Surrogate-model predictions

[ML-r2SCAN+rVV10 with HSE06 band edges] cubic ruthenium monosilicide (100)/cubic silicon(111), coincidence cell 3: valence-band edge of RuSi above that of Si = 0.27 eV
[ML-r2SCAN with HSE06's shift] a-Zr0.93Sn0.07O2 (remark: a learned potential made the glass; this method failed a lab check): predicted Tauc gap = 4.88 eV
[ML-r2SCAN+U] Mn(CsSO4)2 (P21/c) (remark: without LO-TO splitting): highest optical phonon frequency at Γ = 1205 1/cm
[ML-r2SCAN with hybrid band edges] film of Ho0.8Ga0.2O1.5 on 4H-SiC (remark: a learned potential made the glass; this method failed a lab check; 4f levels left out): electron barrier height = -0.14 eV